Approximate values: calculated results with some random noise added.

For the conduction band discontinuity ΔE_c (positive if higher in Al0.3125Ga0.6875Sb) of an In0.9375Al0.0625As/Al0.3125Ga0.6875Sb heterostructure, strained to GaSb (001), approximate HSE06 + SOC yields about 1.12 eV.
When the HfSiO4–crystalline MoVN2 interface (remark: a learned potential made the glass) is treated with approximate r2SCAN meta-GGA, the work per unit area to separate the interface without relaxation is about 0.88 J m⁻².
The approximate r2SCAN+rVV10 with HSE06 band edges data give the valence band discontinuity ΔE_v (positive if higher in LiNbO2) for layered LiNbO2(0001)/orthorhombic Ta3N5(001) as 1.31 eV.
Approximate PBE0 | the complex formed by Al-site Si and Al-site Ti in sapphire (Al2O3) (remark: some electrons of Si_Al(-3) may be the host's own) | E_bind for Si_Al^3- + Ti_Al^- ⇌ (Si_Al-Ti_Al)^4- (positive if bound) | about -0.4 eV
As for the Cu Σ5(100) twist boundary with C_i at interstitial site 1 and S_Cu at the tight site, the segregation energy per point defect with approximate r2SCAN meta-GGA comes out at -1.0 eV.
